Estimates, from a fitted model

For each compound: ML-estimated band gap [eV]; ML-estimated heat of formation [eV/atom]; ML-estimated volume per atom V₀ [Å³]; ML-estimated shear modulus [GPa]; ML-estimated hardness [gigapascals]
Ca2EuSbO6, 3.03 -2.95 13.22 69 9
CdCu2SiTe4, 1.43 -0.24 27.4 20.9 2.4
MnCo(SnN$_{2}$)$_{2}$, 1.10 -0.15 12.67 73 9
Tl2Ru(AsSe3)2, 1.00 -0.29 25.9 11.6 0.9
Fe$_{0.08}$Al$_{0.92}$Br$_{3}$, 3.51 -1.31 32.5 4.73 0.8
tetragonal AlFeSeCl$_{4}$ (I-4), 2.78 -1.34 25.5 8.6 1.5
ZnSbSe3 (P212121), 1.49 -0.42 25.9 14.9 1.4
LuTlSe$_{4}$, 1.22 -0.93 26.7 18.2 1.4
CdGe$_{0.99}$Si$_{0.01}$P$_{2}$, 1.76 -0.18 22.2 36.9 7.4
RbAg$_{2}$SbS$_{3}$, 2.14 -0.52 25.8 9.3 1.1
La$_{6}$NdW$_{2}$Cl$_{7}$O$_{13}$, 3.79 -3.14 16.39 41.9 4.0
SbKGe$_{2}$O$_{7}$, 4.39 -1.90 14.38 40.3 5.0
Ga$_{1.8}$Cu$_{0.95}$S$_{2.05}$, 2.00 -0.73 19.07 30.7 3.2
Ag$_{2}$Te$_{3}$Bi$_{2}$F$_{2}$, 0.60 -0.78 24.2 14.8 1.0
Cu2MnSn0.4Ge0.6O4, 1.91 -1.44 12.44 37.0 4.8
Cs2Sn2Hg3S8, 2.60 -0.67 29.4 10.8 1.1
Li0.6H0.4MgVO4, 3.38 -2.55 10.89 48.9 6.2
lead(IV) iodide (PbI$_{4}$), 1.64 -0.32 44.2 5.6 0.49
tetragonal NaHoTe$_{4}$O$_{10}$ (P4$_{2}$/nbc), 3.89 -1.74 16.41 23.0 3.5
Al$_{0.94}$Ga$_{0.06}$P, 2.49 -0.78 20.4 48.1 7.1
P2S0.3O4.7, 6.50 -2.15 13.72 21.0 4.3
Cd$_{0.99}$Bi$_{0.01}$O, 2.47 -1.32 13.03 47.6 3.8
orthorhombic Rb$_{2}$MgGe$_{3}$S$_{8}$ (P2$_{1}$2$_{1}$2$_{1}$), 3.06 -0.95 26.1 12.1 2.1
trigonal SrMnIrO$_{5.88}$S$_{0.12}$ (P312), 0.63 -1.80 13.15 40.0 5.7
In0.74Ga0.26As0.69Sb0.31, 0.35 -0.25 28.3 29.2 3.7
Ca$_{2}$Cu(FO)$_{2}$, 2.21 -2.96 12.54 52 5.8
In0.62Ga0.38P (F-43m), 1.80 -0.41 23.3 40.0 6.0
K$_{1.6}$Na$_{0.4}$PdSe$_{10}$, 1.54 -0.41 27.7 9.3 1.0
Ba$_{0.64}$Sr$_{0.36}$TiO$_{3}$, 3.37 -3.45 12.48 83 7.2
ScTl$_{0.15}$Cu$_{0.85}$S$_{2}$, 1.53 -1.50 18.66 37.6 3.3
trigonal Rb$_{3}$Cs$_{4}$B$_{7}$O$_{14}$ (P3$_{1}$21), 5.66 -2.50 17.53 12.7 3.1
Cs$_{2}$Se$_{0.6}$S$_{0.4}$, 3.03 -1.29 43.4 6.1 0.50